Estimated by a model fitted to DFT

Calculations on a single Mg atom replacing Zr as a nearest neighbour of the Zr interstitial in monoclinic ZrO2 with surrogate HSE06 yield a fixed-charge binding energy for Mg_Zr(-2) + Zr_i(+1) → Mg_Zr–Zr_i(-1) of 1.16 eV.

With ML-predicted HSE06, we obtain for the Mn_Ga substitutional defect adjacent to a single Mn interstitial in alpha-GaN a binding energy, neutral complex from neutral partners of 2.23 eV.

Calculations on Al on Ti's site next to interstitial Li in anatase TiO2 with estimated HSE06 yield an energy lowering upon pairing, Al_Ti(-1) + Li_i(+1) → Al_Ti–Li_i(0) of 0.28 eV.

With ML-DFT-r2SCAN, we obtain for interstitial vanadium diffusion in rutile GeO2 (q=+2) a migration barrier of 1.14 eV.

With estimated HSE06, we obtain for the nearest-neighbour pair of substitutional Si on the Sn site and Sr occupying one Sn site in rutile SnO2 (space group P42/mnm) a fixed-charge binding energy for Si_Sn(0) + Sr_Sn(0) → Si_Sn–Sr_Sn(0) of 1.23 eV.

Calculations on a Hf atom occupying an Al site beside Fe at an Al site in alpha-Al2O3 (space group R-3c) with ML-HSE06 (remark: shallow levels aren't counted) yield a 0/-1 ionization level above the VBM of 6.62 eV.

With ML-estimated r2SCAN, we obtain for Ta_int in charge state 0 in WS2 (bulk 2H) a migration energy of 1.4 eV.

With estimated HSE06, we obtain for the nearest-neighbour pair of Lu substituting for Mo and substitutional Zr on the Mo site in molybdenite (MoS2) (space group P63/mmc) (remark: shallow levels aren't counted) a location of ε(-1/-2) above the valence band edge of 0.25 eV.